According to ML-r2SCAN+rVV10, rhombohedral GeTe(11-20) with a Sb(0001) overlayer (remark: this method failed a lab check) has a work of separation of 0.37 J m⁻².
According to ML-r2SCAN+rVV10, monolayer Sb2Te3 contacted by Pb(110) has an energy per unit area to separate the interface into unrelaxed slabs of 0.47 J m⁻².
According to ML-r2SCAN, BeF6Pt (P-31c, No. 163) has a m_e* of 6.2 mₑ.
According to ML-r2SCAN, O16Sr2Zr7 (R-3, No. 148) (remark: without LO-TO splitting) has a top zone-centre optical mode of 759 cm-1.
At the ML-r2SCAN level, B4Fe2HfMn (Pmmn, No. 59) shows an E_form of -0.52 eV/atom.
At the ML-r2SCAN level, CoNi7P7Pa8Pd (P63/mmc, No. 194) shows a bulk modulus of 165 GPa.
According to ML-r2SCAN, SrLaAlTiO6 (F-43m) has an E_form of -3.53 eV/atom.
At the ML-HSE06 + spin-orbit coupling level, GaAs0.9375P0.0625/In0.3125Al0.625Ga0.0625As on GaAs(001) (remark: this method failed a lab check) shows a conduction-band offset (In0.3125Al0.625Ga0.0625As minus GaAs0.9375P0.0625) of 0.21 eV.
At the ML-r2SCAN level, MgW/amorphous ZrO2 (remark: a learned potential made the glass) shows a work per unit area to separate the interface without relaxation of 2.13 J m⁻².
According to ML-r2SCAN, the (001) surface of SrMnO3 (P-1) has an E_vac − E_VBM of 4.22 eV.
According to ML-r2SCAN+rVV10 with HSE06 band edges, the SrHCl(001)/NaCl(100) interface has a valence-band offset (SrHCl minus NaCl) of 1.31 eV.
At the ML-r2SCAN+rVV10 level, the (100) facet of Ag3La4NaS4Te4 (I-4, No. 82) shows a surface energy γ of 0.73 J m⁻².